Surrogate-model predictions

{"formula": "diamond", "case": "complex of Be substituting for C and an extra N atom between lattice sites at nearest-neighbour separation", "xc": "ML-estimated HSE06", "binding energy (positive if they attract) (Be_C(-1) + N_i(+1) → Be_C–N_i(0)) [eV]": 4.56}
{"formula": "Ag", "sg": "Fm-3m", "case": "interstitial F diffusion, fcc", "xc": "ML-r2SCAN", "kinetic barrier to long-range diffusion [eV]": 0.33}
{"formula": "bixbyite In2O3", "sg": "Ia-3", "case": "Ca_In-Re_In complex", "xc": "surrogate HSE06", "binding energy in the neutral charge state [eV]": 2.64}
{"formula": "α-quartz SiO2", "case": "B_Si-Be_i complex", "xc": "surrogate HSE06", "binding energy (attraction positive) for B_Si(-1) + Be_i(0) → B_Si–Be_i(-1) [eV]": 0.41}
{"formula": "zinc-blende GaAs", "case": "substitutional Re on the Ga site and a single Sn atom replacing Ga side by side", "xc": "surrogate HSE06", "remark": "shallow levels aren't counted", "ε(+2/+1) − E_V [eV]": 0.36}
{"formula": "alpha-Al2O3", "sg": "R-3c", "case": "nearest-neighbour pair of the La_Al substitutional defect and one K atom in an interstitial position", "xc": "estimated HSE06", "complex binding energy with E_F at the valence band's top [eV]": -0.23}
{"formula": "monoclinic HfO2", "case": "Ag at a Hf site next to a missing O atom", "xc": "ML-estimated HSE06", "remark": "shallow levels aren't counted", "ε(+1/0) referenced to the valence band edge [eV]": 1.24}
{"formula": "Y2O3", "case": "Se(O) diffusing via V(O) [+2], bixbyite", "xc": "ML-r2SCAN", "diffusion barrier [eV]": 2.13}